Surrogate-model predictions

We ran surrogate HSE06 on Ni at an interstitial site in the first coordination shell of the H_i defect in bixbyite Y2O3 (remark: shallow levels aren't counted) and found that its -1/-2 level relative to the VBM is 5.63 eV.
When interstitial C next to interstitial Co in o-HfO2 in Pca21 is calculated with surrogate HSE06, the binding energy for all-neutral constituents is 1.59 eV.
When the nearest-neighbour pair of the N interstitial and the S_C substitutional defect in diamond (C) is calculated with surrogate HSE06, the binding energy at E_F = the valence band's top is -0.37 eV.
When interstitial Pd diffusion in Si2N2O in Cmc21 (orthorhombic, charge +2) is calculated with surrogate r2SCAN, the migration enthalpy is 0.54 eV.
When Sc at a site normally held by Zr in the first coordination shell of Mn at an interstitial site in monoclinic ZrO2 in P21/c is calculated with ML-HSE06, the neutral binding energy is 3.4 eV.
We ran ML-estimated hybrid DFT (HSE06) on interstitial Cr next to interstitial vanadium (V, which isn't a vacancy) in diamond cubic Si in Fd-3m and found that its E_bind (Crᵢ× + vanadiumᵢ× ⇌ (Crᵢ–vanadiumᵢ)×, positive = bound) is 1.11 eV.
When Na substituting for B in the first coordination shell of substitutional Ag on the B site in bulk hexagonal BN is calculated with ML-HSE06, the binding energy (positive if they attract) (Ag_B(0) + Na_B(0) → Ag_B–Na_B(0)) is 2.44 eV.
We ran ML-predicted HSE06 on silicon at a strontium site next to a W_Sr substitution in tetragonal SrTiO3 in I4/mcm and found that its Fermi-level-dependent binding energy at the conduction band's bottom is 0.55 eV.